Output of a DFT surrogate for materials that may not exist

| Formula | Space group | Method | Abbe number |
|---|---|---|---|
| Gd2O5Zr | #63 | ML-r2SCAN+U with independent particles and r2SCAN+U's gap | 29.9 |
| TlAg2H3C3O6 | #85 | ML-r2SCAN shifted to the HSE06 gap+SOC | 26.4 |
| RbTlCeF6 | P42nm | ML-r2SCAN shifted to the HSE06 gap | 24.6 |
| GdI2S2Sc | #25 | ML-r2SCAN+rVV10 shifted to the HSE06 gap | 11.2 |
| CaOSeZn | #186 | ML-r2SCAN shifted to the HSE06 gap | 16.2 |
| O7Tc2 | #147 | ML-r2SCAN+rVV10 shifted to the HSE06 gap | 13.0 |
| SrSn2O2(SbO4)2 | Fddd | ML-r2SCAN shifted to the HSE06 gap | 29.5 |
| K2GeO3 | Pnma | ML-r2SCAN shifted to the HSE06 gap | 47.1 |
| F6Ni2Tl | #2 | ML-r2SCAN shifted to the HSE06 gap | 8.7 |
| Ge4K2MgO10 | #11 | ML-r2SCAN shifted to the HSE06 gap | 51.6 |
| AcMnAl11O19 | P21/c | ML-r2SCAN+U shifted to the HSE06 gap | 71 |
| As2BaCaGa2O13Rb2 | #2 | ML-r2SCAN shifted to the HSE06 gap | 52.6 |
| CdCuRbSe2 | #67 | ML-r2SCAN+rVV10 shifted to the HSE06 gap | 12.4 |
| BaGeMg3N4 | #88 | ML-r2SCAN shifted to the HSE06 gap | 18.9 |
| CdF8Li2Pb | #65 | ML-r2SCAN shifted to the HSE06 gap | 40.6 |
| BrCaCl2Cs | #123 | ML-r2SCAN+rVV10 shifted to the HSE06 gap | 42.9 |
| Cs2AgYF6 | Fm-3m | ML-r2SCAN shifted to the HSE06 gap | 78 |
| CsGa2HfRbS7 | #15 | ML-r2SCAN+rVV10 shifted to the HSE06 gap | 14.8 |
| AlK2NaS3 | #67 | ML-r2SCAN shifted to the HSE06 gap | 24.2 |
| AlCuI4 | #82 | ML-r2SCAN+rVV10 shifted to the HSE06 gap | 21.3 |
| LuVF6 | P-3m1 | ML-r2SCAN+U shifted to the HSE06 gap | 65 |
| Fr2CuI3 | Pnma | ML-r2SCAN+rVV10 shifted to the HSE06 gap | 23.4 |
| Ta3NbMo8H36C24O2 | #2 | ML-r2SCAN+rVV10 shifted to the HSE06 gap | 8.4 |
| Ba3BrGaS4 | #62 | ML-r2SCAN+rVV10 shifted to the HSE06 gap | 21.9 |
| AgCa2Cl6Rb | #146 | ML-r2SCAN+rVV10 shifted to the HSE06 gap | 46.3 |
| Fr2Y4Tl7Ag3Cl24 | P21/c | ML-r2SCAN+rVV10 shifted to the HSE06 gap | 28.8 |
| As2O10Sb3Sc | #4 | ML-r2SCAN shifted to the HSE06 gap | 25.4 |
| I4K2Pb | #148 | ML-r2SCAN+rVV10 shifted to the HSE06 gap | 12.6 |
| CdLi2O12P4 | #62 | ML-r2SCAN shifted to the HSE06 gap | 82 |
| F3Hg | #63 | ML-r2SCAN shifted to the HSE06 gap | 4.80 |
| C6H8CdCl2N2 | #11 | ML-r2SCAN+rVV10 shifted to the HSE06 gap | 32.5 |
| AlF3H6N2 | #12 | ML-r2SCAN+rVV10 shifted to the HSE06 gap | 103 |